Estimated by a model fitted to DFT

ML-HSE06 hybrid DFT gives the Te_Si–Be_i pair in Si-I an E_bind (energy cost of separating the pair) for E_F = E_v + E_g/2 of 0.81 eV.
surrogate HSE06 hybrid DFT gives Cu on Hf's site next to Ta on Hf's site in HfO2 (space group Pca21) an E_bind (energy cost of separating the pair) for Cu_Hf′′′ + Ta_Hf′′′ -> (Cu_Hf–Ta_Hf)′′′′′′ of -0.82 eV.
surrogate HSE06 hybrid DFT gives Be on C's site next to Ga on Si's site in 4H-SiC (space group P63mc) an E_bind (energy cost of separating the pair) for Be_C^{×} + Ga_Si′ -> (Be_C–Ga_Si)′ of 0.69 eV.
ML-estimated HSE06 hybrid DFT gives Be on Ga's site next to interstitial Cu in β-Ga2O3 (space group C2/m) an E_bind (energy cost of separating the pair) for Be_Ga^{×} + Cu_i^{••} -> (Be_Ga–Cu_i)^{••} of 1 eV.